Output of a DFT surrogate for possibly hypothetical materials (not calculations).

With ML-HSE06 with spin–orbit coupling, we obtain for a Si0.8125Ge0.1875/In0.0625Al0.75Ga0.1875As0.8125P0.1875 heterostructure, strained to Si0.25Ge0.75 (001) (remark: this method failed a lab check) a hole barrier from the first layer into the second layer of 0.41 eV.
Calculations on a GaAs0.125Sb0.875/GaAs0.9375P0.0625 heterostructure, strained to InP (001) with ML-HSE06 with spin–orbit coupling (remark: this method failed a lab check) yield a hole barrier from the first layer into the second layer of 0.58 eV.